Estimated by a model fitted to DFT

{"formula": "wurtzite gallium nitride", "sg": "P63mc", "case": "vanadium interstitial defect neighboring a W substitutional on Ga", "xc": "estimated hybrid DFT (HSE06)", "binding energy (W(Ga)^{•••} + vanadium(i)^{•••} ⇌ (W(Ga)-vanadium(i))^{••••••}, positive = bound) [eV]": -3.06}
{"formula": "beta-gallium oxide", "sg": "C2/m", "case": "Fe–Ge complex (Fe(i)–Ge(Ga))", "xc": "ML-estimated hybrid DFT (HSE06)", "binding energy (Ge(Ga)^{•} + Fe(i)^{••} ⇌ (Ge(Ga)-Fe(i))^{•••}, positive = bound) [eV]": -0.81}